A fitted model's guesses for materials that may not exist:

| compound | space group | case | functional | remark | result |
|---|---|---|---|---|---|
| zinc palladium scandium fluoride ZnPdScF₇ | C222₁, No. 20 | interstitial H, Δμ at the growth limit of lowest defect ΔHf | ML-r2SCAN with HSE06 band edges | further charges may be stable | formation energy for EF in the middle of the band gap 1.1 eV |
| silicon ditelluride (SiTe₂) | I2₁3, No. 199 | interstitial H | an ML model of the study of a defect (r2SCAN+rVV10, against HSE06's band edges) | further charges may be stable | formation energy of the defect with the Fermi level at mid-gap, under growth conditions that favour it 1.5 eV |
| Ca2CdAs2 | Cm | C on As's site | an ML model of the study of a defect (r2SCAN+rVV10, against HSE06's band edges) | further charges may be stable | formation energy of the defect with the Fermi level at mid-gap, under growth conditions that favour it 2.9 eV |
| Na3ScZn3As4 | P63mc | P on As's site, in the growth that favours it most | ML-r2SCAN with HSE06 band edges | further charges may be stable | formation energy for EF in the middle of the band gap 0.0 eV |
| In₄CdAs₄Te | R3m, No. 160 | interstitial Li | an ML model of the study of a defect (r2SCAN+rVV10, against HSE06's band edges) | further charges may be stable | formation energy of the defect with the Fermi level at mid-gap, under growth conditions that favour it -0.1 eV |
| AlCdSbS | R3m, No. 160 | In substitutional on Cd, Δμ at the growth limit of lowest defect ΔHf | ML-r2SCAN+rVV10 with HSE06 band edges | further charges may be stable | formation energy for EF in the middle of the band gap 0.4 eV |
| hafnium zirconium oxide HfZr₃O₈ | P1, No. 1 | F substitutional on O, Δμ at the growth limit of lowest defect ΔHf | ML-r2SCAN with HSE06 band edges | further charges may be stable | formation energy for EF in the middle of the band gap -1.5 eV |
| Cd3ZnO4 | Pmn21 | In on Cd's site, in the growth that favours it most | ML-r2SCAN with HSE06 band edges | further charges may be stable | formation energy for EF in the middle of the band gap -1.4 eV |
| copper rhodium oxide CuRhO₂ | R3̄m, No. 166 | Mg substitutional on Cu, Δμ at the growth limit of lowest defect ΔHf | ML-r2SCAN with HSE06 band edges | further charges may be stable | formation energy for EF in the middle of the band gap 2.4 eV |
| SnCdRh₂Se₃S | Cm, No. 8 | In substitutional on Cd, Δμ at the growth limit of lowest defect ΔHf | ML-r2SCAN with HSE06 band edges | further charges may be stable | formation energy for EF in the middle of the band gap 0.2 eV |
| terbium copper sulfide TbCuS₂ | P2₁/c, No. 14 | interstitial F | an ML model of the study of a defect (r2SCAN+rVV10, against HSE06's band edges) | further charges may be stable | formation energy of the defect with the Fermi level at mid-gap, under growth conditions that favour it 1.5 eV |
| aluminum tantalate (AlTaO₄) | Pbcn, No. 60 | N substitutional on O, Δμ at the growth limit of lowest defect ΔHf | ML-r2SCAN with HSE06 band edges | further charges may be stable | formation energy for EF in the middle of the band gap 2.1 eV |
| lanthanum zirconate (La₂Zr₂O₇) | Fd3̄m, No. 227 | N substitutional on O, Δμ at the growth limit of lowest defect ΔHf | ML-r2SCAN with HSE06 band edges | further charges may be stable | formation energy for EF in the middle of the band gap 1.2 eV |
| silver nitrate (AgNO₃) | P2₁2₁2, No. 18 | interstitial H | an ML model of the study of a defect (r2SCAN+rVV10, against HSE06's band edges) | further charges may be stable | formation energy of the defect with the Fermi level at mid-gap, under growth conditions that favour it 1.3 eV |
| barium magnesium disilicate (Ba₂MgSi₂O₇) | C2/c, No. 15 | Gd substitutional on Ba, Δμ at the growth limit of lowest defect ΔHf | ML-r2SCAN with HSE06 band edges | further charges may be stable | formation energy for EF in the middle of the band gap -0.5 eV |
| gallium aluminum nitride GaAl₂N₃ | Cc, No. 9 | Ga on the Al site, Δμ at the growth limit of lowest defect ΔHf | ML-r2SCAN with HSE06 band edges | further charges may be stable | formation energy for EF in the middle of the band gap 0.0 eV |